Machine-learning estimates, not calculations

Crystal; Functional; Remark; Work of separation [J/m²]
InGaSb2(100) [P-4m2] [zincblende (110)] with a BeO(0001)B [P6_3mc] overlayer; ML-r2SCAN+rVV10; -; 0.49
Cmc21 MoP2(010) on P6/mmm HfB2(10-11); ML-r2SCAN+rVV10; -; 2.12
Tl(0001)/V2C(111) interface; ML-r2SCAN+rVV10; this method has passed no lab check, and failed one on pairs that react; 1.87
Ta3I7(001) [Cmce] with a TiAl3(112) [I4/mmm] overlayer; ML-r2SCAN+rVV10; this method failed a lab check: work of separation; 0.48
CuAl2(101) [I4/mcm] with an InBi(001) [P4/nmm] overlayer; ML-r2SCAN+rVV10; -; 0.81
I4mm BaSrTi2O6(110) [perovskite (100)] on P21/c TaON(100); ML-r2SCAN+rVV10; -; 0.91
P63/mmc Ti2InN(0001) on Fm-3m YB12(111); ML-r2SCAN+rVV10; -; 8.48
Al4C3(0001) [R-3m] with a NaCl(100) [Fm-3m] overlayer; ML-r2SCAN+rVV10; -; 0.34
Ta4N5(001) [I4/m] with an YZn(100) [Pm-3m] overlayer; ML-r2SCAN+rVV10; -; 3.24
ScVO4(101) [I4_1/amd] with a LaPt2(111) [Fd-3m] overlayer; ML-r2SCAN+rVV10; this method failed a lab check: work of separation; 1.9
Pm-3n Nb3Sn(110) on Fd-3m LaPt2(110); ML-r2SCAN+rVV10; -; 4.65
TlAgTe(101) [Pnma] with a CuAl(10-1) [C2/m] overlayer; ML-r2SCAN+rVV10; this method failed a lab check: work of separation; 1.2
Im-3m Cr(110) on Pm-3m LaPd3(111); ML-r2SCAN+rVV10; -; 3.11
Pt2Si3(0001) [P6_3/mmc] with a HfC(100) [Fm-3m] overlayer; ML-r2SCAN+rVV10; -; 2.9
MgGeP2(100) [I-42d] with a ZrGeTe4(010) [Cmc2_1] overlayer; ML-r2SCAN+rVV10; -; 0.43
Nb2B3(111) [Cmcm] with a MgPd(100) [Pm-3m] overlayer; ML-r2SCAN+rVV10; -; 3.28
Os(0001) on Ta2Si(101) (CuAl2 structure); ML-r2SCAN+rVV10; this method has passed no lab check, and failed one on pairs that react; 5.42
Y3Ge5(001) [Fdd2] with a Li(110) [Im-3m] overlayer; ML-r2SCAN+rVV10; -; 1.95
TiH2(101) [I4/mmm] with an YGa2(10-11) [P6/mmm] overlayer; ML-r2SCAN+rVV10; -; 1.96
Fd-3m HfW2(100) on P63mc MgTe(11-20); ML-r2SCAN+rVV10; this method failed a lab check: work of separation; 2.19
HfO2(110) [Fm-3m] with a RuIn3(101) [P4_2/mnm] overlayer; ML-r2SCAN+rVV10; -; 0.93
CuSbS2(001) [Pnma] with a RbAlF4(100) [P4/mbm] overlayer; ML-r2SCAN+rVV10; -; 0.31
MgCO3(10-14) [R-3c] with a MgF2(110) [P4_2/mnm] overlayer; ML-r2SCAN+rVV10; -; 0.52
AlF3(01-12) [R-3c] with a V2GaC(0001) [P6_3/mmc] overlayer; ML-r2SCAN+rVV10; this method failed a lab check: work of separation; 1.03